Values estimated by a neural network for materials that may not exist (not calculations):

* amorphous germanium-antimony-tellurium-selenium (18 at.% Ge, 18 at.% Sb, 9 at.% Te and 55 at.% Se): ML-r2SCAN+D3 (remark: a learned potential made the glass) formation energy per atom (ΔE$_f$) -0.16 eV atom⁻¹
* amorphous silicon-antimony-tellurium-selenium (8 at.% Si, 5 at.% Sb, 74 at.% Te and 13 at.% Se): ML-r2SCAN+D3 (remark: a learned potential made the glass) formation energy per atom (ΔE$_f$) 0.04 eV atom⁻¹
* amorphous germanium-antimony-tellurium-selenium (15 at.% Ge, 33 at.% Sb, 13 at.% Te and 39 at.% Se): ML-r2SCAN+D3 (remark: a learned potential made the glass) formation energy per atom (ΔE$_f$) -0.08 eV atom⁻¹
* amorphous Si$_{28.7}$Y$_{7.2}$Ti$_{1.9}$O$_{43}$N$_{19.3}$: ML-r2SCAN (remark: a learned potential made the glass) formation energy per atom (ΔE$_f$) -2.45 eV atom⁻¹
* amorphous GeAsTe$_2$: ML-r2SCAN+D3 (remark: a learned potential made the glass) formation energy per atom (ΔE$_f$) 0.09 eV atom⁻¹
* amorphous Sb16Ge31Se41Te12: ML-r2SCAN+D3 (remark: a learned potential made the glass) formation energy per atom (ΔE$_f$) -0.09 eV atom⁻¹
* amorphous Si$_{14.6}$Y$_{8.5}$Ta$_{8.1}$Al$_{2.7}$O$_{66.2}$: ML-r2SCAN (remark: a learned potential made the glass) formation energy per atom (ΔE$_f$) -3.16 eV atom⁻¹
* amorphous Si$_{26.4}$Al$_{9.8}$Y$_{1.5}$O$_{47.3}$N$_{14.9}$: ML-r2SCAN (remark: a learned potential made the glass) formation energy per atom (ΔE$_f$) -2.47 eV atom⁻¹
* amorphous gallium-silicon-tellurium-selenium (24 at.% Ga, 12 at.% Si, 18 at.% Te and 46 at.% Se): ML-r2SCAN+D3 (remark: a learned potential made the glass) formation energy per atom (ΔE$_f$) -0.39 eV atom⁻¹
* amorphous Al68Si20Sr12 oxide: ML-r2SCAN (remark: a learned potential made the glass) formation energy per atom (ΔE$_f$) -3.13 eV atom⁻¹
* amorphous germanium-tellurium-selenium (28 at.% Ge, 62 at.% Te and 10 at.% Se): ML-r2SCAN+D3 (remark: a learned potential made the glass) formation energy per atom (ΔE$_f$) 0.04 eV atom⁻¹
* amorphous antimony-selenium (35 at.% Sb and 65 at.% Se): ML-r2SCAN+D3 (remark: a learned potential made the glass) formation energy per atom (ΔE$_f$) -0.15 eV atom⁻¹
* amorphous Si$_{16.6}$Y$_{13.4}$Al$_{9.5}$O$_{46.6}$N$_{13.9}$: ML-r2SCAN (remark: a learned potential made the glass) formation energy per atom (ΔE$_f$) -2.81 eV atom⁻¹
* amorphous Si$_{26.5}$Sr$_{9.4}$Y$_{4.9}$O$_{37.9}$N$_{21.3}$: ML-r2SCAN (remark: a learned potential made the glass) formation energy per atom (ΔE$_f$) -2.42 eV atom⁻¹
* amorphous arsenic-tellurium-selenium (38 at.% As, 14 at.% Te and 48 at.% Se): ML-r2SCAN+D3 (remark: a learned potential made the glass) formation energy per atom (ΔE$_f$) 0.01 eV atom⁻¹
* amorphous Al$_{16.2}$Ti$_{14.8}$Si$_5$O$_{64}$: ML-r2SCAN (remark: a learned potential made the glass) formation energy per atom (ΔE$_f$) -3.03 eV atom⁻¹
* amorphous As53Te35Se12: ML-r2SCAN+D3 (remark: a learned potential made the glass) formation energy per atom (ΔE$_f$) 0.10 eV atom⁻¹
* amorphous As24Sb35S41: ML-r2SCAN+D3 (remark: a learned potential made the glass) formation energy per atom (ΔE$_f$) -0.07 eV atom⁻¹
* amorphous Ti$_{17.3}$Y$_{14.1}$Ta$_{2.1}$Si$_{1.8}$O$_{64.7}$: ML-r2SCAN (remark: a learned potential made the glass) formation energy per atom (ΔE$_f$) -3.21 eV atom⁻¹
* amorphous Si$_{29.5}$Nb$_{3.3}$O$_{67.2}$: ML-r2SCAN (remark: a learned potential made the glass) formation energy per atom (ΔE$_f$) -2.91 eV atom⁻¹
* amorphous germanium-silicon-sulfur (10 at.% Ge, 9 at.% Si and 81 at.% S): ML-r2SCAN+D3 (remark: a learned potential made the glass) formation energy per atom (ΔE$_f$) -0.22 eV atom⁻¹
* amorphous tin-gallium-phosphorus-sulfur (26 at.% Sn, 8 at.% Ga, 19 at.% P and 47 at.% S): ML-r2SCAN+D3 (remark: a learned potential made the glass) formation energy per atom (ΔE$_f$) -0.29 eV atom⁻¹
* amorphous silicon-arsenic-tellurium-selenium (11 at.% Si, 8 at.% As, 20 at.% Te and 61 at.% Se): ML-r2SCAN+D3 (remark: a learned potential made the glass) formation energy per atom (ΔE$_f$) -0.09 eV atom⁻¹
* amorphous Al$_{27.3}$Si$_{6.4}$Ti$_{4.2}$O$_{62.1}$: ML-r2SCAN (remark: a learned potential made the glass) formation energy per atom (ΔE$_f$) -3.09 eV atom⁻¹
* amorphous Ge36Si14S30Se20: ML-r2SCAN+D3 (remark: a learned potential made the glass) formation energy per atom (ΔE$_f$) -0.24 eV atom⁻¹
* amorphous Si$_{15.8}$Y$_{11.4}$Al$_{9.6}$O$_{63.2}$: ML-r2SCAN (remark: a learned potential made the glass) formation energy per atom (ΔE$_f$) -3.26 eV atom⁻¹
* amorphous Si$_{19.6}$Al$_{18.9}$O$_{49.2}$N$_{12.3}$: ML-r2SCAN (remark: a learned potential made the glass) formation energy per atom (ΔE$_f$) -2.57 eV atom⁻¹
* amorphous Sr$_{16.7}$Sc$_{16.7}$Si$_{8.3}$O$_{58.3}$: ML-r2SCAN (remark: a learned potential made the glass) formation energy per atom (ΔE$_f$) -3.36 eV atom⁻¹
* amorphous Ge47Te53: ML-r2SCAN+D3 (remark: a learned potential made the glass) formation energy per atom (ΔE$_f$) 0.05 eV atom⁻¹
* amorphous Si37Sb9Se54: ML-r2SCAN+D3 (remark: a learned potential made the glass) formation energy per atom (ΔE$_f$) -0.26 eV atom⁻¹
* amorphous Si$_{29.1}$Ta$_{5.5}$O$_{52.3}$N$_{13.1}$: ML-r2SCAN (remark: a learned potential made the glass) formation energy per atom (ΔE$_f$) -2.45 eV atom⁻¹
* amorphous Si$_{27.8}$Al$_{5.2}$Mg$_{1.7}$O$_{65.2}$: ML-r2SCAN (remark: a learned potential made the glass) formation energy per atom (ΔE$_f$) -2.93 eV atom⁻¹